ML-r2SCAN+rVV10 predicts that glassy Nb22.2Mg6.3Si3.2O68.3 (remark: a learned potential made the glass) has a density ρ of 4.11 g cm⁻³.
ML-r2SCAN+rVV10 predicts that glassy Nb18.8In5.7Zn5.7Ga3.4O66.4 (remark: a learned potential made the glass) has a density ρ of 5.06 g cm⁻³.
ML-r2SCAN+rVV10 predicts that melt-quenched amorphous AgWSb (atomic ratio Ag:W:Sb = 68:17:15) (remark: a learned potential made the glass) has a density ρ of 10.35 g cm⁻³.
ML-r2SCAN+rVV10 predicts that glassy Ge27.8Zn8.3O63.9 (remark: a learned potential made the glass) has a density ρ of 4.22 g cm⁻³.
ML-r2SCAN+rVV10 gives glassy La28.1Hf8Si1.9O62 (remark: a learned potential made the glass) a density ρ of 6.74 g cm⁻³.
ML-r2SCAN+rVV10 predicts that amorphous Sb49S14Zr26Se11 (remark: a learned potential made the glass) has a density ρ of 5.76 g cm⁻³.
ML-r2SCAN meta-GGA predicts that melt-quenched amorphous W3Ba2 (remark: a learned potential made the glass) has a density ρ of 8.46 g cm⁻³.
ML-r2SCAN+rVV10 gives amorphous Zr72Mo19Ge9 oxide (remark: a learned potential made the glass) a density ρ of 5.39 g cm⁻³.
ML-r2SCAN+rVV10 gives glassy Si24.7B6.2Ti3.4O65.6 (remark: a learned potential made the glass) a density ρ of 2.24 g cm⁻³.
ML-r2SCAN+rVV10 gives glassy SnSbTeS (atomic ratio Sn:Sb:Te:S = 42:7:30:21) (remark: a learned potential made the glass) a density ρ of 5.45 g cm⁻³.
ML-r2SCAN+rVV10 gives glassy Zn16In12.1Al9.5Bi5.6O56.8 (remark: a learned potential made the glass) a density ρ of 6.03 g cm⁻³.
ML-r2SCAN+rVV10 gives glassy Y–B–Si–O–N (14.6 at.% Y, 12.3 at.% B, 11.6 at.% Si, 57.2 at.% O and 4.3 at.% N) (remark: a learned potential made the glass) a density ρ of 3.59 g cm⁻³.
ML-r2SCAN+rVV10 gives amorphous Ge54Si46 oxide (remark: a learned potential made the glass) a density ρ of 2.99 g cm⁻³.
ML-r2SCAN+rVV10 predicts that glassy Ti17.2La16.4Ba3.7O62.7 (remark: a learned potential made the glass) has a density ρ of 5.23 g cm⁻³.
ML-r2SCAN meta-GGA predicts that melt-quenched amorphous MnTaSi (atomic ratio Mn:Ta:Si = 45:36:19) (remark: a learned potential made the glass) has a density ρ of 10.70 g cm⁻³.
ML-r2SCAN+rVV10 predicts that glassy Al22.9Ta10.4La2.5O64.2 (remark: a learned potential made the glass) has a density ρ of 5.32 g cm⁻³.
ML-r2SCAN+rVV10 predicts that amorphous Ta47Nb29Si24 oxide (remark: a learned potential made the glass) has a density ρ of 5.24 g cm⁻³.
ML-r2SCAN meta-GGA predicts that amorphous Co50B23Mg27 (remark: a learned potential made the glass) has a density ρ of 5.47 g cm⁻³.
ML-r2SCAN+rVV10 predicts that glassy Ge20.7Si12.7O66.7 (remark: a learned potential made the glass) has a density ρ of 3.10 g cm⁻³.
ML-r2SCAN+rVV10 predicts that glassy B21.9Ga12.8Zn6.6O58.7 (remark: a learned potential made the glass) has a density ρ of 3.57 g cm⁻³.
ML-r2SCAN+rVV10 predicts that glassy Al–Hf–O–N (22.5 at.% Al, 21.6 at.% Hf, 13.4 at.% O and 42.4 at.% N) (remark: a learned potential made the glass) has a density ρ of 7.12 g cm⁻³.
ML-r2SCAN+rVV10 gives amorphous Sn92Si8 oxide (remark: a learned potential made the glass) a density ρ of 6.23 g cm⁻³.
ML-r2SCAN meta-GGA gives amorphous Zr48Al33N14B5 (remark: a learned potential made the glass) a density ρ of 5.21 g cm⁻³.
ML-r2SCAN+rVV10 predicts that glassy Ti19.6Hf11.8Lu2.4O66.3 (remark: a learned potential made the glass) has a density ρ of 6.40 g cm⁻³.